formula & functional & remark & metal gate effective work function [eV] \\
\hline
crystalline TaAlC2 on amorphous Al2O3 & ML-r²SCAN & a learned potential made the glass; this method failed a lab check & 4.3 \\
CrHf on HfO2 & ML-r²SCAN & a learned potential made the glass; this method failed a lab check & 3.5 \\
PtBi on SiO2 & ML-r²SCAN & a learned potential made the glass; this method failed a lab check & 3.9 \\
crystalline Tc3WC4 on ZrO2 & ML-r²SCAN & a learned potential made the glass; this method failed a lab check & 4.3 \\